Machine-learning estimates, not calculations

quartz (silicon(IV) oxide) [P3_221], N(O)-Fe(Si) complex by estimated HSE06 (remark: shallow levels aren't counted) → (+/2+) defect level above the top of the valence band 0.53 eV